# ML estimates for possibly hypothetical materials

Calculations on the interface between IrV and amorphous HfO2 with ML-r2SCAN meta-GGA (remark: a learned potential made the glass; this method failed a lab check) yield an effective gate work function φm,eff of 4.17 eV. With ML-r2SCAN meta-GGA, we obtain for the AlGaN2 (000-1)/NbRh interface an energy per unit interface area of 0.54 J m⁻². Calculations on Ti5Ge3 on Ga2AsSb(110) with ML-r2SCAN meta-GGA yield an energy per unit interface area of 0.70 J m⁻². With ML-r²SCAN+rVV10, we obtain for Au4Ba3Sb4 (#12) a predicted energy band gap of 0.00 eV. With ML-r2SCAN meta-GGA, we obtain for Si2Al (#139) an E_f of 0.17 eV/atom. With an ML model of a dielectric-dependent hybrid+SOC, we obtain for β-Al1.5Ga0.5O3/β-Al0.75Ga1.25O3 on β-Ga2O3(010) (remark: this method failed a lab check) a ΔEc (β-Al0.75Ga1.25O3 relative to β-Al1.5Ga0.5O3) of -0.69 eV. Calculations on the SrHfO3–Ba0.5Pb0.5TiO3 heterointerface, pseudomorphic on Sr0.5Pb0.5Hf0.75Ti0.25O3(001) with an ML model of a dielectric-dependent hybrid+SOC (remark: this method failed a lab check) yield a ΔEc (Ba0.5Pb0.5TiO3 relative to SrHfO3) of -2.51 eV. With ML-r2SCAN meta-GGA, we obtain for Zn4O2PH (#7) a modulus of rigidity (G) of 33.9 GPa. Calculations on a (001) slab of RuCu2O6 (#10) with ML-r2SCAN meta-GGA yield a specific surface energy of 0.43 J m⁻². With ML-r²SCAN with HSE06 band edges, we obtain for an O monovacancy in strontium metasilicate (#15) (remark: further charges may be stable) a (+/0) thermodynamic transition level above the valence band edge of 2.85 eV. Calculations on a neutral N monovacancy in Mg3SbN (#140) (N-rich) with ML-r2SCAN meta-GGA yield a defect formation enthalpy ΔHf of 3.71 eV. With ML-r2SCAN meta-GGA, we obtain for Ca2Al6O11 (C2/m) a hole effective mass of 2.85 m0. Calculations on amorphous In90Sr10 oxide with ML-r²SCAN+rVV10 (remark: a learned potential made the glass) yield a mass density ρm of 6.62 g/cc. Calculations on the interface between Tl3Ni and amorphous ZrO2 with ML-r2SCAN meta-GGA (remark: a learned potential made the glass) yield an unrelaxed W_sep of 0.31 J m⁻². With ML-r2SCAN meta-GGA, we obtain for Ni2Rh4Ce2B (#139) a bulk modulus B0 of 174 GPa. With ML-r²SCAN, quasi-harmonic to first order, we obtain for Zr3BN2 (#166) a mean linear thermal expansion coefficient at 300 K from r2SCAN of 6.4 ppm/K.